Approximate values from a learned model for materials that may not exist (not first-principles results).

formula & symmetry & case & theory & result \\
\hline
GaBi$_{5}$O$_{9}$ & P3$_{1}$21, No. 152 & - & ML-r²SCAN & hole effective mass 4.5 mₑ \\
Cs2KScF6 & Fm-3m & - & ML-r²SCAN+rVV10 & hole effective mass 12.1 mₑ \\
LuYCu$_{2}$O$_{4}$ & P$\bar{3}$m1, No. 164 & - & ML-r²SCAN & hole effective mass 3.7 mₑ \\
Sr$_{2}$Bi$_{2}$Te$_{5}$ & Pc, No. 7 & - & ML-r²SCAN & hole effective mass 0.70 mₑ \\
C$_{13}$H$_{17}$BrF$_{2}$N$_{2}$OPtS & P$\bar{1}$, No. 2 & - & ML-r²SCAN+rVV10 & hole effective mass 11.6 mₑ \\
CdSi$_{4}$Ge$_{4}$Se & R3m, No. 160 & - & ML-r²SCAN+rVV10 & hole effective mass 0.36 mₑ \\
K3NpMo2O10 & P-1 & - & ML-r²SCAN & hole effective mass 40 mₑ \\
NiPt(FH$_{3}$)$_{4}$(C$_{2}$O$_{4}$)$_{2}$·4H$_{2}$O & I222, No. 23 & - & ML-r²SCAN+U+rVV10 & hole effective mass 14.0 mₑ \\
(NH$_{4}$)$_{2}$VOF$_{4}$ & Pna2$_{1}$, No. 33 & - & ML-r²SCAN+U+rVV10 & hole effective mass 17.2 mₑ \\
AuInTe$_{2}$ & P$\bar{1}$, No. 2 & - & ML-r²SCAN+rVV10 & hole effective mass 0.55 mₑ \\
Na$_{3}$GdP$_{2}$ & P$\bar{3}$m1, No. 164 & - & ML-r²SCAN & hole effective mass 0.56 mₑ \\
NiTiTaO6 & P42nm & - & ML-r²SCAN+U & hole effective mass 1.90 mₑ \\
C10H9N3O2S2 & P-1 & - & ML-r²SCAN+rVV10 & hole effective mass 6.7 mₑ \\
ScInSeO$_{6}$ & P$\bar{3}$1c, No. 163 & - & ML-r²SCAN & hole effective mass 4.8 mₑ \\
Sr$_{2}$HoSbO$_{6}$ & Fm$\bar{3}$m, No. 225 & - & ML-r²SCAN & hole effective mass 2.05 mₑ \\
ErCdCuO$_{3}$ & R3, No. 146 & - & ML-r²SCAN+U & hole effective mass 4.3 mₑ \\
AgMgAlSe$_{3}$ & C222$_{1}$, No. 20 & carriers: holes & ML-HSE06 with spin-orbit coupling where it matters, averaged at 300 K, over all directions & avg. m$_{h}$* at the HSE06 level 1.38 mₑ \\
CaCSe & P2$_{1}$/c, No. 14 & - & ML-r²SCAN+rVV10 & hole effective mass 0.93 mₑ \\
MnIBr & Pnma, No. 62 & - & ML-r²SCAN+rVV10 & hole effective mass 1.43 mₑ \\
Li2ZnSe2 & Pbca & - & ML-r²SCAN & hole effective mass 1.03 mₑ \\
C$_{6}$H$_{8}$AgIN$_{2}$ & P$\bar{1}$, No. 2 & - & ML-r²SCAN+rVV10, without spin-orbit coupling, averaged at 300 K, over all directions & average hole effective mass 3.5 mₑ \\
In$_{3}$SCl$_{7}$ & P3m1, No. 156 & - & ML-r²SCAN+rVV10 & hole effective mass 6.1 mₑ \\
Nb6Si2O11 & P-3m1 & - & ML-r²SCAN & hole effective mass 2.74 mₑ \\
Sr2Ca2H6Pb3O10 & Fmmm & - & ML-r²SCAN+rVV10 & hole effective mass 1.27 mₑ \\
Rb$_{6}$Sn$_{2}$GeTe$_{3}$Se$_{2}$S$_{4}$ & C2/m, No. 12 & - & ML-r²SCAN+rVV10 & hole effective mass 1.89 mₑ \\
Cs$_{8}$Ag$_{3}$BrCl$_{26}$ & I4/mmm, No. 139 & - & ML-r²SCAN+rVV10 & hole effective mass 2.99 mₑ \\
Li$_{2}$PdP$_{2}$O$_{7}$ & Imma, No. 74 & - & ML-r²SCAN & hole effective mass 1.79 mₑ \\
Cs$_{2}$SrMnBeC$_{7}$N$_{8}$ & Fm$\bar{3}$m, No. 225 & - & ML-r²SCAN & hole effective mass 5.1 mₑ \\
Se$_{4}$H$_{8}$BAgO$_{4}$ & P$\bar{1}$, No. 2 & - & ML-r²SCAN+rVV10 & hole effective mass 1.84 mₑ \\
LaTbMgSc$_{2}$S$_{7}$ & P6$_{3}$/mcm, No. 193 & - & ML-r²SCAN & hole effective mass 0.74 mₑ \\
C$_{3}$H$_{10}$Br$_{3}$NSn & P2$_{1}$, No. 4 & - & ML-r²SCAN+rVV10 & hole effective mass 0.80 mₑ \\
K$_{5}$AuO$_{2}$Te & P4/mmm, No. 123 & - & ML-r²SCAN+rVV10 & hole effective mass 3.3 mₑ \\